Surrogate-model predictions

Calculations on Im-3m K(100) on P63/mmc Be(0001) with estimated r2SCAN+rVV10 yield a work of separation (WoS) of 0.9 J/m².

Calculations on a cubic NbO(100)/B27-TiB(001) junction with estimated r2SCAN+rVV10 yield a work of separation (WoS) of 5.9 J/m².

Calculations on a hexagonal Tm(0001)/rhombohedral LaAlO3(10-11) junction with estimated r2SCAN+rVV10 (remark: this method failed a lab check: work of separation) yield a work of separation (WoS) of 2.3 J/m².

Calculations on an orthorhombic BaPd(111)/fcc Al(111) junction with estimated r2SCAN+rVV10 yield a work of separation (WoS) of 1.8 J/m².

With estimated r2SCAN+rVV10, we obtain for a cubic SrMg(111)/hexagonal AgCoO2(0001) junction (remark: this method failed a lab check: work of separation) a work of separation (WoS) of 3.9 J/m².

Calculations on Pm-3n Nb3Pt(111) on P6/mmm NbAu2(10-10) with estimated r2SCAN+rVV10 yield a work of separation (WoS) of 4.9 J/m².

With estimated r2SCAN+rVV10, we obtain for a cubic YN(100)/tetragonal Si3Ge(110) [diamond structure (100)] junction a work of separation (WoS) of 1.6 J/m².

With estimated r2SCAN+rVV10, we obtain for Sr(111) on BeAl2O4(100) (olivine structure) (remark: this method failed a lab check: a work of adhesion's change between two substrates) an interfacial cleavage energy of 1.8 J/m².

Calculations on a hexagonal CuAlO2(10-10)/chalcopyrite MgGeAs2(110) junction with estimated r2SCAN+rVV10 yield a work of separation (WoS) of 0.6 J/m².

Calculations on a bcc W(100)/cubic LaTe(100) junction with estimated r2SCAN+rVV10 yield a work of separation (WoS) of 2.6 J/m².

With estimated r2SCAN+rVV10, we obtain for I4/mmm In(110) on Pnnm Ti2Se(010) a work of separation (WoS) of 2.1 J/m².

Calculations on a rock-salt ErAs(100)/orthorhombic Bi2TeO5(100) junction with estimated r2SCAN+rVV10 (remark: this method failed a lab check: work of separation) yield a work of separation (WoS) of 0.9 J/m².

With estimated r2SCAN+rVV10, we obtain for a L12 VIr3(100)/body-centered tetragonal In(101) junction a work of separation (WoS) of 3.6 J/m².

With estimated r2SCAN+rVV10, we obtain for P63/mmc Be(0001) on I41md NbP(001) a work of separation (WoS) of 4.1 J/m².

Calculations on a tetragonal SnO2(100)/tetragonal FeF2(001) junction with estimated r2SCAN+rVV10 yield a work of separation (WoS) of 1.3 J/m².

Calculations on C2/m In2Si2O7(110) on R-3m YOF(01-12) with estimated r2SCAN+rVV10 yield a work of separation (WoS) of 1.4 J/m².

With estimated r2SCAN+rVV10, we obtain for an orthorhombic V6Si5(011)/cubic LaRu2(110) junction a work of separation (WoS) of 4.2 J/m².

With estimated r2SCAN+rVV10, we obtain for a trigonal Ti6O(10-10)/cubic Li2S(111) junction (remark: this method failed a lab check: work of separation) a work of separation (WoS) of 1.4 J/m².

Calculations on P4/mmm CoPt(100) on P213 CoSi(110) with estimated r2SCAN+rVV10 yield a work of separation (WoS) of 3.8 J/m².

With estimated r2SCAN+rVV10, we obtain for P-31c Ti3O(0001) on P-6m2 TaN(11-20) a work of separation (WoS) of 5 J/m².

Calculations on an orthorhombic YAlO3(001)/hexagonal GaS(0001) junction with estimated r2SCAN+rVV10 yield a work of separation (WoS) of 0.3 J/m².

Calculations on P213 FeSi(110) on I4/mmm Ba2PbO4(001) with estimated r2SCAN+rVV10 yield a work of separation (WoS) of 2 J/m².

With estimated r2SCAN+rVV10, we obtain for a cubic FeCo(110)/cubic CdSe(100) junction (remark: this method failed a lab check: work of separation) a work of separation (WoS) of 1.9 J/m².

With estimated r2SCAN+rVV10, we obtain for a rhombohedral Ca2PI(0001)/rhombohedral KErTe2(0001) junction a work of separation (WoS) of 0.2 J/m².